Estimated by a model fitted to DFT

compound, space group, system, functional, remark, result
Si2N2O, No. 36, Mn–Cd defect pair (Mn_Si–Cd_Si), ML-predicted hybrid DFT (HSE06), shallow levels aren't counted, acceptor ionization energy (0/−1) 1.51 eV
ZrO2, No. 137, "diffusion of interstitial Ru, tetragonal, +2 charge state", ML-hybrid DFT (HSE06), -, migration barrier 2.61 eV
MgO, -, Na–Ge defect pair (Na_i–Ge_Mg), surrogate hybrid DFT (HSE06), -, "association energy (neutral defects, energy released on pairing) 1.2 eV"
monoclinic HfO2, P21/c, Lu on Hf's site next to Sn on Hf's site, surrogate hybrid DFT (HSE06), -, "association energy (Lu_Hf[−1] + Sn_Hf[0] ⇌ (Lu_Hf–Sn_Hf)[−1], energy released on pairing) 0.06 eV"
quartz-type GeO2, -, Na–Mg defect pair (Na_i–Mg_Ge), ML-predicted hybrid DFT (HSE06), -, "association energy (Mg_Ge[0] + Na_i[+1] ⇌ (Mg_Ge–Na_i)[+1], energy released on pairing) 0.84 eV"
ZnO, -, Mn–Cr defect pair (Mn_i–Cr_i), ML-hybrid DFT (HSE06), -, "association energy (Cr_i[+1] + Mn_i[+1] ⇌ (Cr_i–Mn_i)[+2], energy released on pairing) 0.27 eV"
SiC, No. 216, "vacancy-assisted diffusion of substitutional W on Si sites, 3C, +3 charge state", ML-predicted DFT (r2SCAN), -, migration barrier 5.41 eV
GaAs, -, Mg–F defect pair (Mg_Ga–F_As), ML-estimated hybrid DFT (HSE06), shallow levels aren't counted, (+1/0) donor level above the valence band 0.95 eV
HfZrO4, No. 7, "P–Al defect pair (P_Zr–Al_Hf), alloy with ordered site occupancy", ML-predicted hybrid DFT (HSE06), shallow levels aren't counted, (0/−2) transition level above the valence band 4.52 eV
monoclinic Ga2O3, -, Se–F defect pair (Se_O–F_O), ML-predicted hybrid DFT (HSE06), shallow levels aren't counted, (+5/+3) transition level above the valence band 0.44 eV
Sc2O3, No. 206, "diffusion of interstitial Co, bixbyite, +1 charge state", estimated DFT (r2SCAN), -, migration barrier 1.36 eV
Si, -, N–Mn defect pair (N_i–Mn_i), ML-estimated hybrid DFT (HSE06), -, "association energy (Mn_i[+1] + N_i[0] ⇌ (Mn_i–N_i)[+1], energy released on pairing) 2.12 eV"
AlN, -, vacancy–As defect pair (Va_Al–As_N), estimated hybrid DFT (HSE06), shallow levels aren't counted, (−1/−2) double acceptor level above the valence band 3.56 eV
InGaZnO4, P2/m, "Al on Zn's site next to Zr on Ga's site, an ordered alloy", surrogate hybrid DFT (HSE06), -, "association energy (Al_Zn[+1] + Zr_Ga[+1] ⇌ (Al_Zn–Zr_Ga)[+2], energy released on pairing) -0.23 eV"
α-SnO, P4/nmm, Ag on Sn's site next to Be on Sn's site, ML-predicted hybrid DFT (HSE06), shallow levels aren't counted, (0/−1) acceptor level below the conduction band 0.33 eV
ZnTe, -, "diffusion of interstitial S, -2 charge state", ML-estimated DFT (r2SCAN), -, migration barrier 1.1 eV
ZrSiO4, No. 141, Sn–Hf defect pair (Sn_Si–Hf_Zr), ML-estimated hybrid DFT (HSE06), shallow levels aren't counted, (0/−2) transition level above the valence band 5.67 eV
zinc-blende ZnSe, F-43m, Hf on Zn's site next to O on Se's site, ML-hybrid DFT (HSE06), shallow levels aren't counted, (+2/+1) double donor level above the valence band 1.89 eV
C, No. 227, Cr–P defect pair (Cr_i–P_C), surrogate hybrid DFT (HSE06), shallow levels aren't counted, (+1/0) donor level above the valence band 3.26 eV
GaN, -, Ni–Na defect pair (Ni_i–Na_Ga), ML-hybrid DFT (HSE06), -, "association energy (Na_Ga[−1] + Ni_i[+2] ⇌ (Na_Ga–Ni_i)[+1], energy released on pairing) 2.23 eV"
α-quartz SiO2, No. 154, O–F defect pair (O_i–F_i), ML-estimated hybrid DFT (HSE06), -, "association energy (F_i[0] + O_i[0] ⇌ (F_i–O_i)[0], energy released on pairing) 1.91 eV"
α-Al2O3, R-3c, Al on O's site next to P on Al's site, estimated hybrid DFT (HSE06), -, "association energy (Al_O[−1] + P_Al[+2] ⇌ (Al_O–P_Al)[+1], energy released on pairing) 3.87 eV"
GaP, F-43m, "Au migration by the interstitial mechanism, zinc-blende, charge +1", ML-DFT (r2SCAN), -, migration barrier 0.51 eV
hexagonal La2O3, -, F–W defect pair (F_i–W_La), ML-hybrid DFT (HSE06), shallow levels aren't counted, acceptor ionization energy (0/−1) 4.34 eV